# Values estimated by a neural network for known or invented materials (not first-principles results)

| Crystal | Symmetry | Case | Functional | Remark | Result |
|---|---|---|---|---|---|
| Si on amorphous HfSiO4 | - | - | ML-r²SCAN | a learned potential made the glass; this method failed a lab check | WF_eff 4.02 eV |
| monoclinic Rb₃Li₃Np₂F₁₂ | C2/m, #12 | - | ML-r²SCAN | - | m_e* 13.4 m_e |
| AgZnAlTe3 | Cm | (001) surface | ML-r2SCAN+rVV10 | - | IP 5.25 eV |
| HfSiO₄(100) (I4₁/amd)/ZrO₂(101) (P4₂/nmc) junction | - | - | ML-r2SCAN+rVV10 with HSE06 band edges | - | ΔE_v (HfSiO₄ relative to ZrO₂) -0.35 eV |